- Ca3GeO [No. 62], H(i) defect: ML-HSE06 (remark: further charges may be stable) Ec − ε(0/+) 0.1 eV
- AlSiSe3 [No. 162], Ga(Se) defect: ML-r2SCAN+rVV10 with HSE06 band edges (remark: further charges may be stable) Ec − ε(0/+) 1.1 eV
- C10H10O4 [No. 14], Al(C) defect: ML-HSE06 (remark: further charges may be stable) Ec − ε(0/+) 2.8 eV
- CuInSiS4 [No. 82], F(S) defect: ML-r2SCAN with HSE06 band edges (remark: further charges may be stable) Ec − ε(0/+) 1.0 eV
- CaCuSF [No. 129], V(F) defect: ML-r2SCAN with HSE06 band edges (remark: further charges may be stable) Ec − ε(0/+) 0.8 eV
- zincblende InN, As(In) defect: ML-HSE06 (remark: further charges may be stable) Ec − ε(0/+) 0.0 eV
- Ba2OS [I-42d], Ba on S's site: ML-HSE06 (remark: further charges may be stable) Ec − ε(0/+) 0.3 eV
- PbO2 [Pbcn], interstitial Ga: ML-HSE06 (remark: further charges may be stable) Ec − ε(0/+) 0.0 eV